Estimates from a network trained on simulations for materials that may not exist (not simulated directly)

β-(Al0.75Ga0.25)2O3–β-(Al0.375Ga0.625)2O3 heterointerface grown on β-Ga2O3(010) by an ML model of a dielectric-dependent hybrid with spin–orbit coupling (remark: this method failed a lab check) -> conduction band offset (second layer relative to the first layer) -0.69 eV
ScAuSn [F-43m], As on Sn's site by ML-r²SCAN with HSE06 band edges (remark: further charges may be stable) -> (+/0) charge transition level above the VBM 0.25 eV
HfSiS contact to 1L PtSe2 by ML-r²SCAN+rVV10 with HSE06 band edges (remark: this method failed a lab check) -> n-type Schottky barrier height 0.76 eV
TiS2 contact to 1L TiS3 by ML-r²SCAN+rVV10 -> unrelaxed W_sep 0.28 J/m2
Ca3Mn3O12SrTi [Amm2, #38] by ML-r²SCAN+U -> electron effective mass 0.43 m_e
a-SiO2/a-HfO2 interface with Th–Cs oxide interlayer (cation ratio 75:25) by ML-r2SCAN meta-GGA (remark: a learned potential made the glass; this method failed a lab check; the HfO2 is largely crystalline) -> V_th shift -0.805 V
Ta4V2Bi3Ru3 [Pmmn] by ML-r²SCAN+rVV10 -> unscreened plasma frequency 2.50 eV
Br6HgZn2 [C2/c, #15] by ML-r²SCAN+rVV10 -> m_h 2.24 m_e
Cu2PrZn3 (10-10) surface [P6/mmm, #191] by ML-RPBE -> nitrogen adsorption energy calculated with the RPBE functional -1.03 eV
amorphous Ta47Al36Hf17 oxide by ML-r²SCAN+rVV10 (remark: a learned potential made the glass) -> tensile modulus 115 GPa
a-Zn0.64In0.19Na0.11Si0.06O1.1 by ML-r²SCAN+rVV10 (remark: a learned potential made the glass) -> ρ 5.37 g/cm3
Ag2GdSc [Fm-3m, #225] by ML-r2SCAN meta-GGA -> shear modulus 26.9 GPa
Al0.25Ga0.75As0.375P0.625–In0.125Ga0.875As0.5P0.5 heterointerface grown on GaP(001) by ML-HSE06 with spin–orbit coupling (remark: this method failed a lab check) -> valence band offset (first layer relative to the second layer) -0.30 eV
Ca7Dy7O11RuSe7 (001) surface [P-1, #2] by ML-r²SCAN+rVV10 (remark: 4f levels left out) -> ionization energy 3.82 eV
rhombohedral RbLaO2(10-14)/tetragonal PrOBr(001) junction by ML-r²SCAN+rVV10 with HSE06 band edges (remark: 4f levels left out) -> valence band offset (film relative to the substrate) 3.05 eV
As4BrS3W4 [P42/mmc, #131] by ML-HSE06 hybrid DFT -> estimated electronic band gap 0.00 eV